Surrogate-model predictions

| formula | space group | case | method | remark | result |
|---|---|---|---|---|---|
| gallium mononitride | - | Ru$_{\mathrm{i}}$ migration, charge state +1 | ML-estimated r²SCAN | - | migration barrier 1.22 eV |
| alpha-quartz silicon(IV) oxide | - | sulfur-strontium pair (SO–SrSi) | ML-HSE06 | - | pairing energy (S$_{\mathrm{O}}$[+] + Sr$_{\mathrm{Si}}$[0] ⇌ (S$_{\mathrm{O}}$–Sr$_{\mathrm{Si}}$)[+], positive = bound) 4.74 eV |
| HfO2 | Pca21 | C on O's site next to interstitial Co | estimated HSE06 | - | pairing energy (neutral defects, positive = bound) 3.04 eV |
| 3C-carborundum | #216 | V$_{\mathrm{Si}}$-mediated As$_{\mathrm{Si}}$ diffusion, charge state -2 | ML-estimated HSE06 | - | migration barrier 3.75 eV |
| alpha-Al2O3 | R-3c | As on Al's site next to Na on Al's site | estimated HSE06 | - | pairing energy (neutral defects, positive = bound) 7.09 eV |
| wurtzite AlN | P63mc | Al on N's site next to Hf on Al's site | estimated HSE06 | shallow levels aren't counted | (2+/+) level relative to the valence band maximum 2.58 eV |
| elemental silicon | - | tin-beryllium pair (Sn$_{\mathrm{Si}}$–Be$_{\mathrm{i}}$) | ML-HSE06 | shallow levels aren't counted | (2+/0) level relative to the valence band maximum 0.47 eV |
| monoclinic gallium sesquioxide | - | barium-manganese pair (Ba$_{\mathrm{Ga}}$–Mn$_{\mathrm{i}}$) | estimated HSE06 | - | pairing energy (Fermi level at the host's own trapped hole's level, positive = bound) -0.09 eV |
| ordered Hf$_{0.5}$Zr$_{0.5}$O$_{2}$ | #7 | beryllium-carbon pair (BeZr–CHf), ordered alloy phase | estimated HSE06 | - | pairing energy (Be$_{\mathrm{Zr}}$[2-] + C$_{\mathrm{Hf}}$[4-] ⇌ (Be$_{\mathrm{Zr}}$–C$_{\mathrm{Hf}}$)[6-], positive = bound) -0.47 eV |
| monoclinic zirconium(IV) oxide | - | boron-zinc pair (BZr–ZnZr) | surrogate HSE06 | - | pairing energy (Fermi level in the middle of the gap, positive = bound) 0.15 eV |